non-crystalline Sn-Zr-Ga-O (cation ratio Sn:Zr:Ga = 52:33:15) | ML-r2SCAN+rVV10 (remark: a learned potential made the glass) | elastic modulus 130 GPa
non-crystalline Zr-Bi-Pb-O (cation ratio Zr:Bi:Pb = 48:35:17) | ML-r2SCAN+rVV10 (remark: a learned potential made the glass) | elastic modulus 65 GPa
amorphous cobalt-tantalum-aluminum (65 at.% Co, 28 at.% Ta and 7 at.% Al) | ML-r²SCAN (remark: a learned potential made the glass; the modulus is about 15% above a fully relaxed glass's) | elastic modulus 167 GPa
non-crystalline indium-antimony-selenium (7 at.% In, 24 at.% Sb and 69 at.% Se) | ML-r2SCAN+rVV10 (remark: a learned potential made the glass) | elastic modulus 21 GPa
non-crystalline SiB0.236C0.218N0.364 (2.131 g/cm3) | ML-r2SCAN+rVV10 (remark: a learned potential made the glass) | elastic modulus 120 GPa
amorphous Ge64H36 at 2.124 g/cm³ | ML-r2SCAN+rVV10 (remark: a learned potential made the glass) | elastic modulus 79 GPa
non-crystalline silicon-tellurium (28 at.% Si and 72 at.% Te) | ML-r2SCAN+rVV10 (remark: a learned potential made the glass) | elastic modulus 16 GPa
non-crystalline Hf/Si-doped Nb2O5 (13 cation % Hf and 7 cation % Si) | ML-r2SCAN+rVV10 (remark: a learned potential made the glass) | elastic modulus 71 GPa
amorphous P54Ag40In6 oxide | ML-r2SCAN+rVV10 (remark: a learned potential made the glass) | elastic modulus 51 GPa
non-crystalline (Zr0.83Ti0.17)O2 | ML-r2SCAN+rVV10 (remark: a learned potential made the glass) | elastic modulus 139 GPa
non-crystalline molybdenum-boron (56 at.% Mo and 44 at.% B) | ML-r²SCAN (remark: a learned potential made the glass; the modulus is about 15% above a fully relaxed glass's) | elastic modulus 275 GPa
non-crystalline yttrium-phosphorus-tellurium-sulfur (42 at.% Y, 7 at.% P, 20 at.% Te and 31 at.% S) | ML-r2SCAN+rVV10 (remark: a learned potential made the glass) | elastic modulus 54 GPa
non-crystalline Hf-Al-Te-O (cation ratio Hf:Al:Te = 57:35:8) | ML-r2SCAN+rVV10 (remark: a learned potential made the glass) | elastic modulus 141 GPa
amorphous Al47Hf32Zr11Si10 oxide | ML-r2SCAN+rVV10 (remark: a learned potential made the glass) | elastic modulus 140 GPa
non-crystalline Ga-Si-Zn-O (cation ratio Ga:Si:Zn = 54:33:13) | ML-r2SCAN+rVV10 (remark: a learned potential made the glass) | elastic modulus 85 GPa
non-crystalline Si-Ti-La-O (cation ratio Si:Ti:La = 52:30:18) | ML-r2SCAN+rVV10 (remark: a learned potential made the glass) | elastic modulus 77 GPa
amorphous Ti47Bi45Al8 oxide | ML-r2SCAN+rVV10 (remark: a learned potential made the glass) | elastic modulus 79 GPa
amorphous Al52Si29Y19 oxynitride with 5% N | ML-r2SCAN+rVV10 (remark: a learned potential made the glass) | elastic modulus 116 GPa
non-crystalline B-Si-Al-O (cation ratio B:Si:Al = 40:33:27) | ML-r2SCAN+rVV10 (remark: a learned potential made the glass) | elastic modulus 55 GPa
non-crystalline W-Ti-O (cation ratio W:Ti = 58:42) | ML-r2SCAN+rVV10 (remark: a learned potential made the glass) | elastic modulus 52 GPa
non-crystalline gallium-antimony-tellurium (19 at.% Ga, 33 at.% Sb and 48 at.% Te) | ML-r2SCAN+rVV10 (remark: a learned potential made the glass) | elastic modulus 26 GPa
non-crystalline Bi-La-Hf-O (cation ratio Bi:La:Hf = 51:31:18) | ML-r2SCAN+rVV10 (remark: a learned potential made the glass) | elastic modulus 60 GPa
non-crystalline Si-P-Zr-O (cation ratio Si:P:Zr = 45:46:9) | ML-r2SCAN+rVV10 (remark: a learned potential made the glass) | elastic modulus 61 GPa
non-crystalline hafnium-phosphorus-hydrogen (53 at.% Hf, 24 at.% P and 23 at.% H, 2.053 g/cm3) | ML-r2SCAN+rVV10 (remark: a learned potential made the glass) | elastic modulus 129 GPa
non-crystalline germanium-arsenic-selenium (51 at.% Ge, 13 at.% As and 36 at.% Se) | ML-r2SCAN+rVV10 (remark: a learned potential made the glass) | elastic modulus 39 GPa
non-crystalline Te-Ti-La-O (cation ratio Te:Ti:La = 55:28:17) | ML-r2SCAN+rVV10 (remark: a learned potential made the glass) | elastic modulus 57 GPa
amorphous As10Ga16Ge4Te70 | ML-r2SCAN+rVV10 (remark: a learned potential made the glass) | elastic modulus 22 GPa
non-crystalline Al-Ca-In-O (cation ratio Al:Ca:In = 53:29:18) | ML-r2SCAN+rVV10 (remark: a learned potential made the glass) | elastic modulus 103 GPa
amorphous cobalt-hafnium-nickel-iron (56 at.% Co, 23 at.% Hf, 12 at.% Ni and 9 at.% Fe) | ML-r²SCAN (remark: a learned potential made the glass; the modulus is about 15% above a fully relaxed glass's) | elastic modulus 139 GPa
non-crystalline zinc-boron-sulfur (49 at.% Zn, 20 at.% B and 31 at.% S) | ML-r2SCAN+rVV10 (remark: a learned potential made the glass) | elastic modulus 65 GPa
non-crystalline Si0.734C0.213N0.053:H (6 at.% H, 2.433 g/cm3) | ML-r2SCAN+rVV10 (remark: a learned potential made the glass) | elastic modulus 147 GPa
non-crystalline Hf-Ba-Ti-O (cation ratio Hf:Ba:Ti = 69:23:8) | ML-r2SCAN+rVV10 (remark: a learned potential made the glass) | elastic modulus 100 GPa